Machine-learning estimates, not calculations

Within estimated r²SCAN+rVV10, a L12 NbRh3(110)/rhombohedral AgScO2(01-12) junction (remark: this method failed a lab check: work of separation) is found to have a work of separation of 2.08 J/m².

a tetragonal Cu2ZnGeS4(001)/hexagonal MoS2(0001) junction was studied in estimated r²SCAN+rVV10, where its work of separation equals 0.38 J/m².

an α-Al(100)/hexagonal LiPd(10-11) junction was studied in estimated r²SCAN+rVV10, where its work of separation equals 2.79 J/m².

Within estimated r²SCAN+rVV10, K(110)/N-ended TaN(0001) (tungsten carbide structure) (remark: this method has passed no lab check, and failed one on pairs that react) is found to have a work of separation of 2.01 J/m².

a pyrite-type CuS2(100)/cubic Fe3O4(100) junction was studied in estimated r²SCAN+rVV10, where its work of separation equals 1.69 J/m².

a chalcopyrite MgGeP2(100)/orthorhombic TiP2S6(100) junction was studied in estimated r²SCAN+rVV10, where its work of separation equals 0.58 J/m².

Within estimated r²SCAN+rVV10, F-43m ZnSe(110) on I4mm Pb2ZrTiO6(100) [perovskite (110)] is found to have a work of separation of 0.97 J/m².

a cubic Cs2PtCl6(110)/cubic K2PtCl6(110) junction was studied in estimated r²SCAN+rVV10, where its work of separation equals 0.3 J/m².

Within estimated r²SCAN+rVV10, a cubic LaMg(110)/tetragonal Hf5Te4(110) junction is found to have a work of separation of 1.32 J/m².

a fcc Cu(111)/pyroxene-type BiGaO3(001) junction was studied in estimated r²SCAN+rVV10 (remark: this method failed a lab check: work of separation), where its work of separation equals 0.95 J/m².

Within estimated r²SCAN+rVV10, a bcc V(100)/orthorhombic Ta5B6(111) junction is found to have a work of separation of 4.73 J/m².

Within estimated r²SCAN+rVV10, a hexagonal BaAg5(11-21)/hexagonal YGa2(10-11) junction is found to have a work of separation of 1.77 J/m².